Estimates from a network trained on simulations for real and hypothetical materials (not first-principles results):

Q: What does ML-r2SCAN+rVV10 give for K3AlP2 (P-1)?
A: The predicted electronic band gap is 1.14 eV.

Task: estimate the ML-r2SCAN+U result for Ti3LaO6 (P212121).
Answer: bulk modulus B_0 150 GPa